Estimates for ideal, clean interfaces

We ran ML-predicted r2SCAN+rVV10 on hexagonal Ti2InN(0001) on an orthorhombic PtF4(010) substrate (remark: this method failed a lab check: work of separation) and found that its interfacial work of separation is 7.53 J m⁻².
When hexagonal Re(0001) on a bcc W(110) substrate is calculated with ML-predicted r2SCAN+rVV10, the interfacial work of separation is 5.97 J m⁻².
When fcc Al(110) on a bcc V(110) substrate is calculated with ML-predicted r2SCAN+rVV10, the interfacial work of separation is 3.66 J m⁻².
When rhombohedral As(0001) on a cubic V3Si(111) substrate is calculated with ML-predicted r2SCAN+rVV10, the interfacial work of separation is 3.35 J m⁻².
We ran ML-predicted r2SCAN+rVV10 on cubic TiRu(111) on a tetragonal Ba4As2O(110) substrate (remark: this method failed a lab check: work of separation) and found that its interfacial work of separation is 1.44 J m⁻².
We ran ML-predicted r2SCAN+rVV10 on C2/m Hf2Te(001) on R-3m LiPb(10-11) and found that its interfacial work of separation is 1 J m⁻².
We ran ML-predicted r2SCAN+rVV10 on P4/mmm TiAlN2(001) [rock salt (100)] on Fm-3m PtSn2(111) and found that its interfacial work of separation is 1.42 J m⁻².
When orthorhombic CrB(111) on a C15 ScNi2(110) substrate is calculated with ML-predicted r2SCAN+rVV10, the interfacial work of separation is 4.94 J m⁻².
When hexagonal Zr5Ge3(10-10) on a hexagonal LiPd(0001) substrate is calculated with ML-predicted r2SCAN+rVV10, the interfacial work of separation is 3.81 J m⁻².
When Fm-3m TiN(100) on Cmme Pb2OClF(111) is calculated with ML-predicted r2SCAN+rVV10 (remark: this method failed a lab check: work of separation), the interfacial work of separation is 0.88 J m⁻².
When orthorhombic Zr2Se(100) on a cubic TbHg(110) substrate is calculated with ML-predicted r2SCAN+rVV10, the interfacial work of separation is 1.84 J m⁻².
We ran ML-predicted r2SCAN+rVV10 on rhombohedral Ni3Se2(01-12) on an ilmenite-type CaSnO3(01-12) substrate (remark: this method failed a lab check: work of separation) and found that its interfacial work of separation is 0.53 J m⁻².
When tetragonal CuInS2(101) on a rock-salt KI(110) substrate is calculated with ML-predicted r2SCAN+rVV10, the interfacial work of separation is 0.46 J m⁻².
We ran ML-predicted r2SCAN+rVV10 on P42/mnm TaO2(110) on I-42d CuInTe2(110) (remark: this method failed a lab check: work of separation) and found that its interfacial work of separation is 0.77 J m⁻².
When P21/m Ir4Si5(001) on Pnma Li3PO4(100) is calculated with ML-predicted r2SCAN+rVV10 (remark: this method failed a lab check: work of separation), the interfacial work of separation is 0.63 J m⁻².
We ran ML-predicted r2SCAN+rVV10 on TiSi2(001) (Cmcm) on a tetragonal Fe2B(101) substrate and found that its interfacial work of separation is 3.71 J m⁻².
When kagome CoSn(0001) on a trigonal SrMg2As2(0001) substrate is calculated with ML-predicted r2SCAN+rVV10 (remark: this method failed a lab check: work of separation), the interfacial work of separation is 1.44 J m⁻².
When bcc Mo(110) on a SiO2(001) (P4_12_12) substrate is calculated with ML-predicted r2SCAN+rVV10 (remark: this method failed a lab check: work of separation), the interfacial work of separation is 2.18 J m⁻².
We ran ML-predicted r2SCAN+rVV10 on trigonal Cs2PtC2(10-10) on a cubic Cu3NbS4(100) substrate and found that its interfacial work of separation is 0.75 J m⁻².
We ran ML-predicted r2SCAN+rVV10 on cubic KMgF3(100) on a tetragonal ZnGa2Se4(001) substrate and found that its interfacial work of separation is 0.53 J m⁻².
We ran ML-predicted r2SCAN+rVV10 on orthorhombic BaPd(010) on a PbFCl-type NdOCl(001) substrate (remark: this method failed a lab check: work of separation) and found that its interfacial work of separation is 0.39 J m⁻².
We ran ML-predicted r2SCAN+rVV10 on rhombohedral Fe2O3(01-12) on a trigonal AlPO4(10-10) substrate and found that its interfacial work of separation is 1.01 J m⁻².
We ran ML-predicted r2SCAN+rVV10 on tetragonal CuGaS2(110) on a cubic CsAu(110) substrate and found that its interfacial work of separation is 0.72 J m⁻².
When tetragonal TaO2(101) on a TiSi2(001) (Fddd) substrate is calculated with ML-predicted r2SCAN+rVV10, the interfacial work of separation is 2.67 J m⁻².